The following values are all machine-learning estimates of the named functional's results, rather than calculations or measurements. Some random noise has been added.

What does ML-predicted r²SCAN give for the segregation energy (best interface site versus semiconductor bulk, negative values favour pile-up) of substitutional zinc at an interface site in the Yb (fcc)/Si(110) stack (remark: an idealized interface)? -1.8 eV.
Density functional theory with ML-predicted r²SCAN puts the relaxed interfacial work of separation for Y₂O₃(110) (bixbyite structure) covered first with sulfur at 0.50 monolayer coverage and then with Ga(010) (remark: not checked against measurements) at about 1.2 J m⁻².
The ML-predicted r²SCAN prediction for the segregation energy (energy change on moving the dopant from inside the semiconductor to its most stable interface site) of one zinc atom in place of a host Si atom at the HfGe (FeB type)/Si(111) interface (remark: an idealized interface) is -2.2 eV.
Our ML-predicted HSE06 estimate of the E$_{bind}$ for neutral pair from neutral constituents (energy released on pairing) for As on Ge's site next to interstitial Ta in diamond-cubic Ge (Fd-3m) is 0.69 eV.
ML-predicted HSE06 predicts the binding energy (positive = bound) for neutral defects for a nickel atom occupying a calcium lattice site paired with a hydrogen atom occupying a fluorine lattice site (Ni(Ca)–H(F)) in cubic CaF2 to be 5.5 eV.
ML-predicted HSE06 | an interstitial chlorine atom bound to the vacancy-dopant cluster C4V in germanium | interstitial trapping energy (energy before capture minus energy after, neutral charge states throughout) | about 3.6 eV
This section concerns a F-on-Si substitution adjacent to a Ga-on-Si substitution (F_Si–Ga_Si) in zincblende GeSi (ordered alloy structure), whose binding energy (neutral defects, positive if bound) in ML-predicted HSE06 is 1.5 eV.
Entry for the C(Se)-Cr(i) complex in 2H-tungsten diselenide: ML-predicted HSE06 E_b for neutral defects (isolated defects minus complex) = 2.0 eV.
ML-predicted HSE06 predicts the binding energy (positive if they attract) (between neutral defects) for Cl on C's site next to interstitial Zr in 3C-SiC (F-43m) to be about 1.61 eV.
If ML-predicted HSE06 is used for interstitial hafnium attached to the SV complex in Si (remark: all defects neutral), the resulting binding energy of the added interstitial is 3.19 eV.
Entry for a Bi atom occupying an O lattice site paired with a Pd atom occupying a Ce lattice site in ceria (cerium(IV) oxide): ML-predicted HSE06 complex binding energy (neutral defects, > 0 is attractive) = 4.6 eV.
ML-predicted r²SCAN | a film of In(101) on RuO₂(110) (rutile structure) with fluorine at 0.90 monolayer coverage at the interface (remark: not checked against measurements) | relaxed work of separation (cost per unit area of detaching the film, with the impurity on the more favourable face) | 1.7 J m⁻²
The segregation energy per dopant atom obtained with ML-predicted r²SCAN for an interstitial sulfur atom at the buried interface of LaIr₅-covered Si(111) (remark: an idealized interface) is about -1.27 eV.
System: the ruthenium interstitial at the Ta₃Sn/Si(111) interface (remark: an idealized interface); functional: ML-predicted r²SCAN; bulk-to-interface segregation energy: -2.66 eV.
In the ML-predicted HSE06 description of the zirconium–hafnium complex (ZrGe–HfSi) in zinc-blende Si₀.₅Ge₀.₅ (ordered alloy), the binding energy (positive if they attract) (between neutral defects) is 2.1 eV.
Using ML-predicted HSE06, we find that the trap binding energy (last interstitial only, all species neutral, positive if trapped) for diamond cubic Si (Fd-3m) containing interstitial copper attached to a vacancy whose nearest neighbours include three Sb is 2.9 eV.
System: an extra sulfur atom between lattice sites at the plane of contact between HfO₂ and Si₃Ge(001) (remark: an idealized interface; a learned potential made the glass); functional: ML-predicted r²SCAN; segregation energy (final minus initial energy as the dopant leaves the semiconductor interior for the best interface site): about -1.9 eV.
